* orthorhombic VMnO4 in No. 74: ML-r²SCAN and r²SCAN+rVV10 optical dielectric constant 6.7
* tetragonal Co2Sc6La4Ca2O19 in No. 139: ML-r²SCAN electronic dielectric permittivity εel (r2SCAN meta-GGA) 4.7